These calculated values have been blurred a little, so none is exact.

Our approximate r²SCAN+rVV10 estimate of the interfacial work of separation for Sn(100) in contact with rutile-structured TiO2(110) (remark: this method failed a lab check: a work of adhesion's change between two substrates) is about 0.74 J/m².
For the cubic BaO(100)/rhombohedral NaLuS2(10-14) interface, the interfacial work of separation expected from approximate r²SCAN+rVV10 is 1.13 J/m².
Question: For the cubic TlCl(110)/tetragonal PdS(110) interface, what is the interfacial work of separation in approximate r²SCAN+rVV10? Answer: about 0.42 J/m².
Result for the tetragonal ZrH2(101)/cubic LaAlO3(110) interface (remark: this method failed a lab check: work of separation), approximate r²SCAN+rVV10 level, interfacial work of separation: about 2.62 J/m².
Using approximate r²SCAN+rVV10, we find that the interfacial work of separation for P63/mmc BN(0001) on P63/mmc Zr2N2S(0001) is 0.7 J/m².
Note that the approximate r²SCAN+rVV10 interfacial work of separation for the tetragonal ZrS(001)/cubic Pd(100) interface is 2.75 J/m².
The interfacial work of separation for Pd(111) in contact with YTaO4(010) (remark: this method failed a lab check: a work of adhesion's change between two substrates), according to approximate r²SCAN+rVV10, is about 0.93 J/m².
The approximate r²SCAN+rVV10 work of adhesion for 2L-V2O5 is 0.27 J/m².
With approximate r²SCAN+rVV10, the interfacial work of separation for the hexagonal TaGe2(10-10)/SiO2(100) [P41212] interface (remark: this method failed a lab check: work of separation) is about 2.8 J/m².
Using approximate r²SCAN+rVV10, we find that the interfacial work of separation for Tl(0001) in contact with O-terminated PtCoO2(0001) is about 2.6 J/m².
The interfacial work of separation obtained with approximate r²SCAN+rVV10 for W(110) in contact with SrO(110) (remark: this method failed a lab check: a work of adhesion's change between two substrates) is 1.6 J/m².
